Surrogate-model predictions

wurtzite GaN, complex of the Cl_N substitutional defect and an interstitial Cl atom at nearest-neighbour separation by ML-predicted HSE06 (remark: shallow levels aren't counted) => ε(+3/+1) − E_V 1.34 eV